Surrogate-model predictions

According to estimated HSE06, the complex formed by an interstitial vanadium atom and a Sn dopant on an Al site in alpha-Al2O3 (R-3c) (remark: shallow levels aren't counted) has an ε(4+/3+) − Ev of 1.77 eV.